{"formula": "Ti6PdAs2", "sg": "P-62m", "xc": "ML-r²SCAN", "interband ε2 at 0.5 eV": 54}
{"formula": "Hf-Mn-Ir compound Hf3MnIr2", "sg": "Cmmm", "xc": "ML-r²SCAN", "interband ε2 at 0.5 eV": 33.3}